# Values estimated by a neural network for known or invented materials

* Sr3Dy6CuNi3AgO17 (Pnma): ML-HSE06 (remark: 4f levels left out) estimated least direct gap 1.49 eV
* BiSb3Se2 (P2_12_12_1): ML-r2SCAN+rVV10 estimated least direct gap 0.68 eV
* CaMnNiO4 (Pmc2_1): ML-r2SCAN+U estimated least direct gap 1.17 eV
* AgHgKTe2 (Pnma): ML-HSE06 estimated least direct gap 1.03 eV
* C2O6RbU (I-4): ML-r2SCAN+U estimated least direct gap 1.87 eV
* Rb2ZnI4 (P21): ML-HSE06 estimated least direct gap 4.30 eV
* Cs2F18PbTa6 (R-3): ML-r2SCAN estimated least direct gap 1.79 eV
* Ba2Al6SnTe12 (C2): ML-GW (G0W0@r2SCAN) estimated least direct gap 2.77 eV